Estimated by a model fitted to DFT

{"formula": "Pm-3m FeNi3(111) on P-31c Ti3O(0001)", "xc": "surrogate r²SCAN+rVV10", "interface separation energy [J/m^2]": 5.33}